Machine-learning estimates, not calculations

Ag3Sn(021)/AlN(10-10) by ML-r²SCAN+rVV10 (remark: this method failed a lab check: work of separation) -> work of separation 1.67 J/m²
Ag2O3(010)/GaSe(0001) [P6_3/mmc] by ML-r²SCAN+rVV10 -> work of separation 0.66 J/m²
Cmcm ScGe2(021) on F-43m AlAs(110) by ML-r²SCAN+rVV10 (remark: this method failed a lab check: work of separation) -> work of separation 1.42 J/m²
CuS(0001)/NbBO4(100) by ML-r²SCAN+rVV10 (remark: this method failed a lab check: work of separation) -> work of separation 0.65 J/m²